Estimates, from a fitted model

Columns: ML-estimated thermal conductivity κ [W/(cm K)]; ML-estimated highest phonon frequency [cm⁻¹]; ML-estimated Debye temperature θ_D [K]; ML-estimated volume per atom [Å³]
Al5In3P6O27 | 0.033 1200 470 12.9
Mg2Ge0.9Si0.1 | 0.043 270 490 22
CuTi2O2(VO4)2 | 0.025 960 480 12.0
La3B5O12 | 0.049 1300 520 11.4
TmBr3 | 0.013 210 140 34
CuBiOCl2 | 0.0079 550 210 18.9
PrPbAu | 0.016 140 190 26
PrSr3Sb0.18P2.82 | 0.012 280 280 28
Eu0.96Pr0.04O | 0.022 250 340 17.0
Ba4Ti3S10 | 0.0042 400 280 24
RbLiZnS2 | 0.018 420 300 22
Sc0.4Yb1.6Si2O7 | 0.039 1000 520 12.3
CdTeSe3 | 0.0058 220 180 27
Sc6MoO12 | 0.038 810 590 11.5
Na2AsPd | 0.071 270 230 21
LiS | 0.025 520 400 17.0